Estimates for ideal, clean interfaces

ML-predicted r2SCAN+rVV10 run on P63/mmc Ti3Al(10-10) on Pnma Ca2Ge(100) (remark: this method failed a lab check: work of separation) finished: work of separation = 1.9 J/m²
ML-predicted r2SCAN+rVV10 run on I4/mcm W5Si3(100)/P6_3/mmc Os(0001) stack finished: work of separation = 3.6 J/m²
ML-predicted r2SCAN+rVV10 run on Ce(001)/SnO2(101) (rutile type) (remark: this method failed a lab check: a work of adhesion's change between two substrates) finished: work of separation = 6.2 J/m²
ML-predicted r2SCAN+rVV10 run on R-3 SbI3(0001) on Fm-3m PbS(111) finished: work of separation = 0.3 J/m²